Estimates, from a fitted model

Columns: ML-estimated heat of formation [eV/at.]; ML-estimated Debye temperature [K]; ML-estimated bulk modulus B [gigapascals]; ML-estimated total thermal conductivity [W/(cm K)]; ML-estimated melting point [kelvins]
ClHgI = -0.53 100 13.3 0.0043 518
O8SnTi3 = -2.9 692 206 0.072 1871
Y0.8Sc0.2Ge (Cmcm, No. 63) = -1.0 358 88 0.15 1879
CrNa2S4 (Cmcm, No. 63) = -0.9 243 21.6 0.015 793
Br2CuH8O4 = -0.9 277 21.2 0.020 512
Cs2I7K3Pt = -1.3 107 11.2 0.0039 735
AlSn = 0.01 268 56 0.27 628
WS1.9Se0.1 = -0.9 261 58 0.70 1642
IRe = 0.05 144 33.1 0.039 1243
Al8O15 = -3.1 954 234 0.25 2046
Pt0.06Sn0.94Cl3.1 = -1.1 146 11.4 0.0072 376
TeZr5 = -0.47 236 98 0.024 1854
SeBr2 = -0.21 118 10.1 0.010 384
Cl6LiRb2Sc = -2.4 238 22.4 0.011 932
EuI3 = -1.5 116 17.0 0.010 841
NiW = -0.04 401 271 0.41 2021